This document contains no calculations or measurements, only machine-learned estimates of what each named method would give. Some random noise has been added.

The ML-estimated HSE06 prediction for the pair dissociation energy (energy needed to split the neutral pair into isolated neutral defects) of a single vanadium interstitial and substitutional Ca on the In site side by side in zinc-blende InP is about 2.2 eV.
Applied to an interstitial Cl atom and one Na atom in an interstitial position on neighbouring sites in AlAs, ML-estimated HSE06 gives the pair dissociation energy (energy needed to split the neutral pair into isolated neutral defects) as 1.7 eV.
ML-estimated HSE06 binding energy for the nearest-neighbour configuration of an extra Ti atom between lattice sites and Br at a site normally held by As in AlAs (remark: all defects neutral): -0.3 eV.
The ML-estimated HSE06 prediction for the defect-pair binding energy of the first-neighbour pair formed by Cu at an interstitial site and an extra Zr atom between lattice sites in GaSb (F-43m) (remark: all defects neutral) is 0.5 eV.
The ML-estimated HSE06 data give the binding energy (separated minus paired, all defects neutral) for the nearest-neighbour pair of Ni on the Ti sublattice and an interstitial Ru atom in SrTiO3 (I4/mcm) as 4.5 eV.
The pair stabilization energy (energy saved by combining two neutral defects into a neutral complex) that ML-estimated HSE06 assigns to the Pt_i defect adjacent to Cd substituting for Al in wurtzite AlN is 4.5 eV.
Result for a complex of a single vanadium interstitial and a single Ba atom replacing Ga at nearest-neighbour separation in In0.5Ga0.5As, with In and Ga in alternate (001) planes (the real alloy is mostly random), ML-estimated HSE06 level, neutral-state binding energy: 1.7 eV.
Entry for the first-neighbour pair formed by an extra Zr atom between lattice sites and the Mn-on-Zr substitution in ZrSiO4 (remark: all defects neutral): ML-estimated HSE06 pairwise binding energy = about 8.47 eV.
Checked the ML-estimated HSE06 neutral-pair binding energy for an extra Sc atom between lattice sites with the Ag interstitial as its nearest neighbour in β-Ga2O3 and got -0.2 eV.
At the ML-estimated HSE06 level, the pair binding strength (energy by which the neutral pair lies below its separate neutral constituents) for a single Zr interstitial as a nearest neighbour of Ni substituting for Al in rhombohedral LaAlO3 is about 7.9 eV.
System: the Zn_i defect and Nb occupying one B site in adjacent positions in the cubic BN lattice; functional: ML-estimated HSE06; association energy (energy released on pairing, with all species neutral): -0.26 eV.
Turning to the first-neighbour pair formed by substitutional S on the O site and Ba at a site normally held by Hf in monoclinic HfO2, the ML-estimated HSE06 binding energy (separated minus paired, all defects neutral) amounts to about 1.2 eV.
